Surrogate-model predictions

We ran ML-r2SCAN+rVV10 on Ru(10-11) (P63/mmc) grown on ThTe(110) (Pm-3m) and found that its work of separation is 3.43 J/m².

When ScAs(100) (Fm-3m) grown on MoS2(0001) (P63/mmc) is calculated with ML-r2SCAN+rVV10 (remark: this method failed a lab check: work of separation), the work of separation is 0.38 J/m².

We ran ML-r2SCAN+rVV10 on a Cu3Au(111)/YSi(111) stack (remark: this method has passed no lab check, and failed one on pairs that react) and found that its work of separation is 2.34 J/m².

When InP(100) (F-43m) grown on AgCoO2(10-10) (P63/mmc) is calculated with ML-r2SCAN+rVV10, the work of separation is 1.43 J/m².

We ran ML-r2SCAN+rVV10 on RhTe(10-10) (P63/mmc) grown on Nb3S4(10-10) (P63/m) and found that its work of separation is 1.2 J/m².

When GaAs(100) (F-43m) grown on Bi2SiO5(110) (Cmc21) is calculated with ML-r2SCAN+rVV10, the work of separation is 0.81 J/m².

When BaPd(010) (Cmcm) grown on TlI(001) (Cmcm) is calculated with ML-r2SCAN+rVV10 (remark: this method failed a lab check: work of separation), the work of separation is 0.72 J/m².

We ran ML-r2SCAN+rVV10 on TaN(100) (Fm-3m) grown on Sc3InN(100) (Pm-3m) and found that its work of separation is 4.17 J/m².

We ran ML-r2SCAN+rVV10 on Ni2In3(10-10) (P-3m1) grown on Cr2AlC(0001) (P63/mmc) and found that its work of separation is 3.54 J/m².

We ran ML-r2SCAN+rVV10 on Pnnm PtGe2(010) on Pm-3m Pd3Sn(111) and found that its work of separation is 2.25 J/m².

We ran ML-r2SCAN+rVV10 on Ta2C(0001) (P-3m1) grown on Sr3V2O8(0001) (R-3m) (remark: this method failed a lab check: work of separation) and found that its work of separation is 0.91 J/m².

We ran ML-r2SCAN+rVV10 on IrO2(101) (P42/mnm) grown on TaNi2(001) (I4/mmm) and found that its work of separation is 3.5 J/m².

We ran ML-r2SCAN+rVV10 on Pmn21 Cu3AsS4(010) on Fddd RuAl2(111) and found that its work of separation is 2.24 J/m².

We ran ML-r2SCAN+rVV10 on Mn2Au(103) (I4/mmm) grown on Ru4Si3(001) (Pnma) and found that its work of separation is 3.45 J/m².

We ran ML-r2SCAN+rVV10 on Nb3B4(101) (Immm) grown on TaS3(10-1) (P21/m) and found that its work of separation is 2.27 J/m².

When Ca4P2O(001) (I4/mmm) grown on KCuO2(010) (Cmcm) is calculated with ML-r2SCAN+rVV10, the work of separation is 0.93 J/m².